Machine-learning estimates, not calculations

3C-silicon carbide, arsenic-lanthanum pair (AsC–LaC) | ML-estimated HSE | E_b (positive means attraction) for As_{C} (q = +1) + La_{C} (q = -1) → (As_{C}-La_{C}) (q = 0): 0.39 eV
m-zirconia, aluminum-barium pair (AlZr–BaZr) | ML-predicted HSE | E_b (positive means attraction) for Al_{Zr} (q = 0) + Ba_{Zr} (q = 0) → (Al_{Zr}-Ba_{Zr}) (q = 0): 1.89 eV
alumina (Al₂O₃) [R3̄c], migration of the palladium interstitial, corundum, +1 charge state | ML-r²SCAN | migration barrier: 1.98 eV